Q: What does ML-DFT (r2SCAN) give for K3TlSc2O6 in C2/m, monoclinic?
A: The hole density of states mass is 7 m_e.